Surrogate-model predictions

We ran surrogate HSE06 hybrid DFT on an Al dopant on a Ti site complexed with an Y dopant on a Ti site in anatase (titania) and found that its binding energy E_b ((Al_Ti–Y_Ti)²⁻ formed from Al_Ti⁻ + Y_Ti⁻, isolated defects minus complex) is -0.01 eV.
When a Fe dopant on an Al site complexed with a Te dopant on an O site in corundum (aluminium oxide) is calculated with ML-HSE06 hybrid DFT, the binding energy E_b (Fermi level in the middle of the gap, isolated defects minus complex) is 0.9 eV.
We ran ML-estimated HSE06 hybrid DFT on the Ga self-interstitial complexed with Li in an interstitial position in gallium(III) nitride and found that its binding energy E_b ((Ga_i–Li_i)⁴⁺ formed from Ga_i³⁺ + Li_i⁺, isolated defects minus complex) is -1.02 eV.
When a Cl dopant on a C site complexed with a missing Si atom in 3C-carborundum in No. 216 is calculated with surrogate HSE06 hybrid DFT, the binding energy E_b (Fermi level in the middle of the gap, isolated defects minus complex) is 4.34 eV.
When H in an interstitial position complexed with Li in an interstitial position in cubic diamond (carbon) is calculated with surrogate HSE06 hybrid DFT, the binding energy E_b ((H_i–Li_i)⁰ formed from H_i⁻ + Li_i⁺, isolated defects minus complex) is 3.09 eV.
When a Mn dopant on a Ga site complexed with Li in an interstitial position in gallium(III) arsenide is calculated with ML-predicted HSE06 hybrid DFT, the binding energy E_b ((Mn_Ga–Li_i)⁺ formed from Mn_Ga⁰ + Li_i⁺, isolated defects minus complex) is 0.18 eV.
When Se on S's site next to Ta on W's site in 2H-WS2 in P63/mmc is calculated with surrogate HSE06 hybrid DFT, the binding energy E_b (Fermi level in the middle of the gap, isolated defects minus complex) is -0.06 eV.
We ran surrogate HSE06 hybrid DFT on In on Zr's site next to Ti on Zr's site in monoclinic ZrO2 in P21/c and found that its binding energy E_b ((In_Zr–Ti_Zr)²⁻ formed from In_Zr⁻ + Ti_Zr⁻, isolated defects minus complex) is -0.13 eV.
When a W dopant on a B site complexed with a missing N atom in c-boron nitride is calculated with ML-predicted HSE06 hybrid DFT, the binding energy E_b ((W_B–V_N)⁴⁺ formed from W_B³⁺ + V_N⁺, isolated defects minus complex) is -0.24 eV.
We ran surrogate HSE06 hybrid DFT on Be on Si's site next to Y on Si's site in alpha-quartz SiO2 in P3221 and found that its binding energy E_b (neutral defects, isolated defects minus complex) is 2.68 eV.
When C in an interstitial position complexed with Li in an interstitial position in hexagonal germanium oxide is calculated with ML-HSE06 hybrid DFT, the binding energy E_b (Fermi level in the middle of the gap, isolated defects minus complex) is -0.29 eV.
We ran ML-predicted HSE06 hybrid DFT on N on Si's site next to interstitial Na in diamond cubic Si in Fd-3m and found that its binding energy E_b (Fermi level at the conduction band minimum, isolated defects minus complex) is 1.16 eV.